a-Y0.16B0.27C0.57 (2.609 g/cm3) by ML-r2SCAN+rVV10 (remark: a learned potential made the glass) → formation energy per atom 0.00 eV per atom
Ni0.73Ti0.15B0.12 metallic glass by ML-DFT-r2SCAN (remark: a learned potential made the glass) → formation energy per atom -0.21 eV per atom
Sr0.67Ti0.25Cu0.08 metallic glass by ML-DFT-r2SCAN (remark: a learned potential made the glass) → formation energy per atom 0.16 eV per atom
a-Al0.7Ti0.2Hf0.08La0.02O1.64 by ML-r2SCAN+rVV10 (remark: a learned potential made the glass) → formation energy per atom -3.31 eV per atom
amorphous Ge28Sb24Te48 by ML-r2SCAN+rVV10 (remark: a learned potential made the glass) → formation energy per atom 0.06 eV per atom
a-As0.51P0.29Se0.2 by ML-r2SCAN+rVV10 (remark: a learned potential made the glass) → formation energy per atom 0.10 eV per atom
a-Sn0.37In0.28Zr0.23Ca0.12O1.74 by ML-r2SCAN+rVV10 (remark: a learned potential made the glass) → formation energy per atom -2.39 eV per atom
Co0.82B0.09P0.09 metallic glass by ML-DFT-r2SCAN (remark: a learned potential made the glass) → formation energy per atom 0.00 eV per atom
a-Ti0.76Si0.24O2 by ML-r2SCAN+rVV10 (remark: a learned potential made the glass) → formation energy per atom -3.20 eV per atom
amorphous In49Zn27Sn12Ga12 oxide by ML-r2SCAN+rVV10 (remark: a learned potential made the glass) → formation energy per atom -1.75 eV per atom
amorphous Ni81Zr11Al8 by ML-DFT-r2SCAN (remark: a learned potential made the glass) → formation energy per atom -0.19 eV per atom
Fe0.52Cr0.07Mo0.07B0.34 metallic glass by ML-DFT-r2SCAN (remark: a learned potential made the glass) → formation energy per atom 0.00 eV per atom
a-HfLaSiOxNy (Hf:La:Si = 56:30:14, O:N = 66:34) by ML-r2SCAN+rVV10 (remark: a learned potential made the glass) → formation energy per atom -2.93 eV per atom
amorphous Sn82Si10Zn8 oxide by ML-r2SCAN+rVV10 (remark: a learned potential made the glass) → formation energy per atom -1.83 eV per atom
a-Sb0.33Se0.67 by ML-r2SCAN+rVV10 (remark: a learned potential made the glass) → formation energy per atom -0.13 eV per atom
a-Al0.38Zn0.29W0.22Ga0.11O1.685 by ML-r2SCAN+rVV10 (remark: a learned potential made the glass) → formation energy per atom -2.41 eV per atom